Machine-learning estimates, not calculations

Q: What does ML-estimated r2SCAN+rVV10 give for RuB2 (100) [Pmmn] covered by Co2Si (101) [Pnma]?
A: The interfacial work of separation is 4.6 J/m2.

Task: estimate the ML-estimated r2SCAN+rVV10 result for Ir3Si (110) [I4/mcm] covered by Y3Ge4 (001) [Cmcm].
Answer: interfacial work of separation 4.2 J/m2

Task: estimate the ML-estimated r2SCAN+rVV10 result for KI (100) [Fm-3m] covered by YPt3 (111) [Pm-3m] (remark: this method failed a lab check: work of separation).
Answer: interfacial work of separation 0.71 J/m2

Task: estimate the ML-estimated r2SCAN+rVV10 result for R-3m As(0001) on Cmcm TiSi2(010).
Answer: interfacial work of separation 1.66 J/m2

Task: estimate the ML-estimated r2SCAN+rVV10 result for TbN (100) [Fm-3m] covered by Co2AlSi2 (11-20) [P-3m1] (remark: this method failed a lab check: work of separation).
Answer: interfacial work of separation 1.72 J/m2

Q: What does ML-estimated r2SCAN+rVV10 give for InS (100) [Pnnm] covered by Ge (110) [Fd-3m]?
A: The interfacial work of separation is 1.02 J/m2.

Task: estimate the ML-estimated r2SCAN+rVV10 result for ThNiSn (110) [F-43m] covered by ZnSnP2 (110) [I-42d].
Answer: interfacial work of separation 1.86 J/m2

Q: What does ML-estimated r2SCAN+rVV10 give for P42/mnm TaO2(101) on Fm-3m PtSn2(110)?
A: The interfacial work of separation is 1.18 J/m2.